Machine-learning estimates, not calculations

At the surrogate r2SCAN+rVV10 level, γ′-Cu₃Al (001)/trigonal CaZn₂P₂ (101̄1) (remark: this method failed a lab check: work of separation) shows a work of separation of 1.32 J m⁻².
According to surrogate r2SCAN+rVV10, hexagonal dihafnium sulfide (0001)/zircon-type zirconium silicate (100) (remark: this method failed a lab check: work of separation) has a work of separation of 2.12 J m⁻².
At the surrogate r2SCAN+rVV10 level, tetragonal magnesium fluoride (100)/hexagonal gallium(II) sulfide (0001) shows a work of separation of 0.24 J m⁻².
According to surrogate r2SCAN+rVV10, P42/mnm TiO2(100) on R-3m Ba2PCl(10-14) has a work of separation of 0.93 J m⁻².